Estimates, from a fitted model

Columns: ML-estimated formation enthalpy [eV/atom]; ML-estimated volume per atom [Å³]; ML-estimated Debye temperature Θ_D [K]
K₈GeSe₆ -1.24 32 182
Ti₃S₅ -1.54 18.0 422
TmHf₃Ti₆ClO₁₉ -3.44 11.9 477
Ca₃MoO₆ -2.94 12.9 505
EuFe 0.01 25 181
Ag₃PO₃.₂S₀.₈ -1.17 15.1 207
SrBi2I8 -0.77 43 109
PrMg₅ -0.10 25 307
K₂Dy₇Se₁₂Cl₃ -2.00 27 197
EuBPb2 -0.35 24 157
cadmium selenate (CdSeO₄) -1.09 13.4 308
Cs₂GeAuBr₃Cl₆ -1.18 32 117
K₈SnO₆ -1.60 19.6 309
CuIn (Pnma) -0.07 17.6 254
Ti₅Pb₃ -0.27 19.9 224
KRhO₂ -1.32 12.8 444
Au₂Rh 0.11 15.8 223
CsH₃Br₄ -0.89 28 116
CdH8Br2O4 -1.04 12.1 249
Mg4F -0.90 18.9 420
P₃Y₅ -1.45 24 332
Tc₂AgCl₉ -0.88 25 165
ScClO -3.34 17.9 358
ClNO2 -0.10 17.0 182
TiMg₂F₈ -3.70 12.6 506
Li₅Hf₂F₁₃ (C2/m) -3.67 11.0 406
Pb₂TiIr -0.22 20 174
Ce₂Ti₃In₆ -0.43 23 244
Al₅Fe₂ (P6₃/mmc) -0.26 13.7 572
EuFO -3.81 13.8 358
LiH₃SO₅ -1.52 10.1 387
HfTi₃S₈ -1.51 19.9 298